## RbSb (space group P212121), Ge on Sb's site
ML-DD-RSH-CAM results
remark: further charges may be stable
acceptor ionization energy (-/0): 0.9 eV

## Ni2In/H-terminated diamond (110) metal-semiconductor junction
ML-r²SCAN results
interface energy per unit area: -0.2 J/m2

## AgBiSe2 (10-14) surface (space group R-3m)
ML-r2SCAN+rVV10 results
E_vac − E_VBM: 4.6 eV

## CsCuPu2S4 (space group Cmcm), (312) surface
an ML model of the study of adsorption in HSE06+D4 (starting from r2SCAN+rVV10's structures) results
HSE06-D4 adsorption energy of CO: -0.7 eV

## crystalline Zr3NbN4 deposited on HfO2
ML-r²SCAN results
remark: a learned potential made the glass
rigid work of separation: 2.2 J/m2

## Pb (111)–rutile-type GeO2 (100) interface
ML-r2SCAN+rVV10 with HSE06 band edges results
n-type barrier height: -0.3 eV

## Y0.7Si0.3O1.41N0.16 gate dielectric on InP
ML-r2SCAN with hybrid band edges results
remark: a learned potential made the glass; this method failed a lab check
conduction-edge offset (Y0.7Si0.3O1.41N0.16 relative to InP): 2.8 eV

## Sr6CaHf(BO3)6 (space group R-3), interstitial H, in the growth that favours it most
ML-r2SCAN with HSE06 band edges results
remark: further charges may be stable
defect formation enthalpy with the Fermi energy at midgap: 1.5 eV

## Sc2GaAl (space group P4/mmm)
ML-r²SCAN results
enthalpy of formation: -0.6 eV per atom

## BiAsSe2S (space group R3m), neutral sulfur monovacancy, S-rich chemical potentials
ML-r²SCAN results
E_f: 1.6 eV

## NaGa(CO3)2 (space group R-3)
ML-r²SCAN results
static dielectric constant: 7

## Ba2Pd4GeBi3 (101) surface (space group P-4m2)
ML-r2SCAN+rVV10 results
surface energy σ: 0.9 J/m2

## amorphous Ga63Si21Fe16 oxide
ML-r2SCAN+rVV10 results
remark: a learned potential made the glass
density (d): 4.4 g/cm³

## amorphous Si90Al10 oxynitride with 21% N
ML-HSE06 results
remark: a learned potential made the glass
estimated band gap E_g including band-tail states: 5.0 eV

## Pm-3m SrTiO3(110) on Pm-3n V3Sb(111)
ML-r2SCAN+rVV10 results
remark: this method failed a lab check
work of separation per unit area: 2.5 J/m2

## CuMnI2 (space group I-42d), (101) surface
ML-r2SCAN+rVV10 results
surface energy σ: 0.3 J/m2

## Y2Ti4CuS8O4 (space group P-1), at 300 K
ML-r²SCAN results
isotopically pure κ_ph: 2.4 W m-1 K-1

## Nd4SbO4I (01-2) surface (space group P-1)
ML-r2SCAN+D4 results
surface energy σ: 0.8 J/m2

## Tl2Au4S3 (010) surface (space group Pmmn)
ML-r²SCAN results
E_vac − E_VBM: 5.0 eV

## a-NiNH (atomic ratio Ni:N:H = 63:13:24, ρ = 2.312 g/cm³)
ML-r²SCAN results
remark: a learned potential made the glass
static relative permittivity: 15

## AgAuF2 (space group P-6m2), (11-24) surface
an ML model of the study of adsorption in HSE06+D4 (starting from r2SCAN's structures) results
HSE06-D4 adsorption energy of CO: -1.1 eV

## SnBO3 (space group R-3c)
ML-r2SCAN, quasi-harmonic to first order results
average linear CTE at 300 K (r2SCAN): 6 10⁻⁶/K

## Al2LiSbTe2 (01-14) surface (space group P3m1)
ML-r2SCAN+rVV10 results
surface energy σ: 0.5 J/m2

## P21/m V2O5(001) on Fm-3m K2O(110)
ML-r2SCAN+rVV10 with HSE06 band edges results
band offset VBM(V2O5) − VBM(K2O): -1.8 eV

## Li3AgO2 (space group Cmc21), substitutional manganese impurity at the lithium site
ML-HSE06 results
remark: further charges may be stable
(0/+) donor level above the valence band: 2.5 eV

## Dy0.6Ti0.4O1.7 gate dielectric on 4H-SiC
ML-r2SCAN with hybrid band edges results
remark: a learned potential made the glass; this method failed a lab check; 4f levels left out
conduction-edge offset (Dy0.6Ti0.4O1.7 relative to 4H-SiC): -0.1 eV

## Ba0.9Zr0.1O1.1 gate dielectric on Si
ML-r2SCAN with hybrid band edges results
remark: a learned potential made the glass; this method failed a lab check
conduction-edge offset (Ba0.9Zr0.1O1.1 relative to Si): 0.9 eV

## CaAl2B28 (space group P1), substitutional palladium impurity at the aluminum site
ML-HSE06 results
remark: further charges may be stable
acceptor ionization energy (-/0): 1.1 eV

## Ru (0001)–Li3PO4 (010) interface
ML-r2SCAN+rVV10 with HSE06 band edges results
n-type barrier height: 4.2 eV

## LaGaN2 (space group P3121)
ML-HSE06 results
static dielectric constant: 22

## CuGaTeO (space group I212121), neutral copper monovacancy, Cu-rich chemical potentials
ML-r²SCAN results
E_f: -0.2 eV

## GaAs0.1875Sb0.8125/ZnSe0.875Te0.125 on ZnS0.3125Te0.6875(001)
ML-HSE06 with spin–orbit coupling results
remark: this method failed a lab check
band offset VBM(GaAs0.1875Sb0.8125) − VBM(ZnSe0.875Te0.125): 1.3 eV